Machine-learning estimates, not calculations

At the ML-predicted HSE06 level, Fe substituting for Ti adjacent to Y substituting for Ti in tetragonal O3SrTi [I4/mcm, no. 140] shows a binding energy (positive if they attract) (Fe_Ti(+1) + Y_Ti(-1) + h⁺ → Fe_Ti–Y_Ti(+1)) of 0.19 eV.
According to ML-estimated HSE06, Ga on a lattice site adjacent to La on a lattice site in diamond-cubic Ge [Fd-3m, no. 227] has a binding energy (positive if they attract) (Ga_Ge(-1) + La_Ge(0) → Ga_Ge–La_Ge(-1)) of 0.3 eV.
According to surrogate HSE06, As substituting for O adjacent to Cd substituting for La in rhombohedral perovskite AlLaO3 (remark: shallow levels aren't counted) has a transition level above valence band (0/-1) of 2.41 eV.
At the surrogate HSE06 level, Cu substituting for B adjacent to Y substituting for B in cubic AsB [F-43m, no. 216] shows a binding energy (positive if they attract) (Fermi level at mid-gap) of 0.29 eV.